Approximate values: calculated results with some random noise added.

The approximate r2SCAN (VASP, relaxed, k points: 4, spin orbit: False) number for the segregation energy from the bulk of Sb for Si in plane 4 (site 1, with 4 Si as neighbours) at a contact of amorphous Ti0.50Si0.50 on Si, sample 14 is -0.23 eV.
The segregation energy from the bulk that approximate r2SCAN (Ansatz, on VASP's structure) assigns to As_Si at the a-Ti0.62(Si,Ge)0.38/Si0.5Ge0.5 contact (sample 2, plane 2, site 3, neighbors: 1 Ti, 2 Ge, 2 Si) is about -0.5 eV.
Turning to sample 2 of the contact of amorphous Ti0.50(Si,Ge)0.50 on Si0.5Ge0.5 with Ge replaced by B at plane 4, site 3 (1 Ge and 3 Si neighbours), the approximate r2SCAN (VASP, relaxed) segregation energy from the bulk amounts to about -0.7 eV.
With exchange and correlation described by approximate r2SCAN (VASP, relaxed, k points: 4, spin orbit: False), the segregation energy from the bulk for the Sb-doped a-Ti0.50Si0.50/Si contact (sample 14, dopant on Si site 1 in plane 4, with 4 Si neighbors) is about -0.5 eV.
Approximate r2SCAN (VASP, relaxed, k points: 4, spin orbit: False) predicts the segregation energy from the bulk for Sb for Ge in plane 4 (site 3, with 1 Ge and 3 Si as neighbours) at a contact of amorphous Ti0.50(Si,Ge)0.50 on Si0.5Ge0.5, sample 6 to be -0.48 eV.
Question: For In substituting for Si in the film (site 10, 4 Ti and 3 Si neighbors) of the amorphous Ti0.50Si0.50/Si contact (wide sample 10), what is the segregation energy from the bulk in approximate r2SCAN (Ansatz, unrelaxed)? Answer: -1.3 eV.
Modelling C_Si at the a-Ti0.50(Si,Ge)0.50/Si0.5Ge0.5 contact (sample 17, plane 1, site 1, neighbors: 1 Ti, 1 Ge, 3 Si) with approximate r2SCAN (VASP, relaxed), one finds that the segregation energy from the bulk is -0.44 eV.
Estimated segregation energy from the bulk for Si-site As at the junction of amorphous Ti0.33(Si,Ge)0.67 with Si0.5Ge0.5 (sample no. 3, layer 1, site no. 1, local environment: 1 Ge, 3 Si) (approximate HSE06 with spin–orbit coupling): about -0.7 eV.
[approximate HSE06 with spin–orbit coupling] The segregation energy from the bulk for an amorphous Ti0.50Si0.50 contact on Si (sample 13) with S in place of the Si atom at site 1 in the film (adjacent to 3 Ti and 3 Si) is about -2.9 eV.
Density functional theory with approximate r2SCAN (Ansatz, on VASP's structure) puts the segregation energy from the bulk for the C-for-Si substitution in layer 1 of a-Y0.33Si0.67/Si interface sample 2 (site 3, NN: 2 Y + 3 Si) at -0.14 eV.
Note on the S-on-Si defect in atomic layer 3 (site 1, next to 4 Si atoms) of the Si/amorphous Ti0.50Si0.50 junction, wide sample 7: segregation energy from the bulk with approximate HSE06 with spin–orbit coupling is about -2.06 eV.
In the approximate r2SCAN (VASP, relaxed, k points: 6) description of the P-doped a-Ti0.50Si0.50/Si contact (sample 14, dopant on Si site 1 in plane 5, with 4 Si neighbors), the segregation energy from the bulk is about -0.77 eV.
The approximate r2SCAN (VASP, relaxed) value of the segregation energy from the bulk for the B-doped a-Ti0.50Si0.50/Si contact (sample 2, dopant on Si site 1 in plane 5, with 4 Si neighbors) is about -0.3 eV.
Checked the approximate HSE06 with spin–orbit coupling segregation energy from the bulk for the B-doped a-Ti0.50Si0.50/Si contact (sample 10, dopant on Si site 2 in plane 5, with 4 Si neighbors) and got -0.54 eV.
With the approximate r2SCAN (VASP, relaxed, k points: 4) functional, the segregation energy from the bulk for P for Si in plane 4 (site 1, with 4 Si as neighbours) at a contact of amorphous Ti0.33Si0.67 on Si, sample 3 works out to -0.38 eV.
Property: segregation energy from the bulk; system: As for Si in plane 3 (site 2, with 2 Ge and 2 Si as neighbours) at a contact of amorphous Ti0.50(Si,Ge)0.50 on Si0.5Ge0.5, wide sample 10; approximate HSE06 with spin–orbit coupling value: about -0.75 eV.
For the B-doped a-Ti0.50Si0.50/Si contact (sample 22, dopant on Si site 1 in plane 3, with 4 Si neighbors), we find the approximate r2SCAN (Ansatz, unrelaxed) segregation energy from the bulk to be -0.25 eV.
Approximate r2SCAN (VASP, unrelaxed, k points: 4, spin orbit: False) segregation energy from the bulk for the Sn-doped a-Mo0.33Si0.67/Si contact (sample 2, dopant on Si site 1 in plane 3, with 4 Si neighbors): about 0.03 eV.
